ML estimates for real and hypothetical materials (not first-principles results)

We ran ML-r²SCAN+rVV10 on antimony dissolved at low concentration in C (carbon) [R-3m, no. 166] and found that its solution enthalpy referenced to the pure solute element is 6.97 eV. When amorphous Se74Ta26 oxide is calculated with ML-r2SCAN meta-GGA (remark: a learned potential made the glass), the predicted energy gap including band tails is 3.08 eV. When the (10-1) surface of Sr2GaSbO6 [P21/c] is calculated with ML-RPBE, the RPBE adsorption energy of O is 2.17 eV. We ran ML-r2SCAN meta-GGA on amorphous Mg35Si34La20Al11 oxynitride with 20% N (remark: a learned potential made the glass) and found that its static dielectric constant ε0 is 12.3. We ran ML-r2SCAN meta-GGA on Y3Pt on amorphous HfO2 with 4.5 O/nm² between them (remark: a learned potential made the glass) and found that its work of separation W_sep without relaxation is 3.85 J/m². When the (111) surface plane of LaY₈AgS₈ [P2₁3, no. 198] is calculated with ML-BEEF-vdW, on RPBE's structures, the E_ads(H) from BEEF-vdW is -0.79 eV. When Be dissolved in Cu at 750 K is calculated with ML-r2SCAN meta-GGA, the GB segregation free energy is -0.40 eV. We ran ML-r2SCAN meta-GGA on Ca₃Co₂Zn₄ [C2/m, no. 12] and found that its intraband plasma frequency is 2.75 eV. When Mn₂Ni₉Zn [P4/mmm, no. 123] is calculated with ML-r2SCAN meta-GGA, the room-temperature resistivity is 7.3 μΩ·cm. When the Ba₀.₅Sr₀.₅Zr₀.₂₅Hf₀.₇₅O₃–Ca₀.₅Pb₀.₅HfO₃ heterointerface on a (001) PrScO₃ substrate is calculated with an ML model of a dielectric-dependent hybrid + SOC (remark: this method failed a lab check), the barrier height for holes going from the first layer to the second layer is -1.53 eV. When a film of Rh(111) (Fm-3m) on CuGaTe₂(110) (I-42d) is calculated with ML-r²SCAN+rVV10 (remark: this method failed a lab check), the W_sep is 2.30 J/m². We ran an ML model of a dielectric-dependent hybrid + SOC on the β-AlGaO₃–β-Al₀.₇₅In₀.₅Ga₀.₇₅O₃ heterointerface on a (010) β-Ga₂O₃ substrate (remark: this method failed a lab check) and found that its barrier height for holes going from the first layer to the second layer is -0.05 eV.